Estimates, from a fitted model

# ML-estimated Debye temperature [kelvin]; ML-estimated energy of formation [eV/at.]; ML-estimated shear modulus G [GPa]; ML-estimated bulk modulus K [GPa]
Ni4 P12 Sr1, 513, -0.46, 75, 123
Ni1 O5 Sr1 Y2, 420, -3.1, 75, 138
PtN0.34P1.66 (Pa-3, #205), 456, -0.64, 136, 255
R-3m LiTmSe2, 249, -1.9, 28.7, 45.1
Ni2 Se3 Si3, 332, -0.37, 41.5, 82
Br1 Co2 Mo2 O15 V3, 357, -2.0, 30.3, 68
Sr2W0.84CuTe0.16O6, 366, -2.5, 57, 138
Fe8 Mn4 Yb1, 384, -0.05, 72, 119
Pt0.64Ta0.36, 271, -0.69, 92, 248
Co2.95Cu0.05S2, 416, -0.42, 57, 130
Au1 Cd1 Sn1, 170, -0.16, 19.0, 78
Os4 P12 Ti1, 520, -0.58, 112, 191
B1 K1 P1 S1, 246, -0.70, 9.8, 18.9
Os2 Se1 Ta2 (I4/mmm, #139), 250, -0.42, 65, 138
Fe0.84Ni0.16Pd, 337, -0.13, 65, 174
La1 Nb1 Sn1, 216, -0.57, 33.0, 73
Sb2 Si1 Zn1, 280, -0.06, 33.2, 59
Br1 Li3 O2, 397, -1.7, 25.7, 42.8
Fe6Mo6S, 425, -0.10, 96, 249
Al6 Ru16 Tl3 Yb3, 299, -0.26, 68, 170
Pd0.15Ni0.85, 414, -0.03, 75, 183
B2 Cl1 Rh2, 336, -0.51, 50, 117
Ca1 In3 Pt1, 207, -0.63, 29.0, 71
Au2 Ca1 P2, 224, -0.59, 32.4, 89
Si2 Sn1 Zr1, 401, -0.49, 64, 105
Al3 As1 P2, 469, -0.76, 47.3, 84
Sr2CuTe0.36Mo0.64O6 (I4/m, #87), 395, -2.3, 55, 130
Al1 Hf2 N1, 420, -1.2, 108, 180
As2 Ga3 O2 Sr2, 281, -1.6, 39.4, 65
C4 Ir1 S1 Si2, 472, -0.08, 73, 141
Al1 Hf1 Zn2 (Pm-3m, #221), 373, -0.41, 71, 110
Ni1 P1 Ta1, 403, -0.78, 102, 225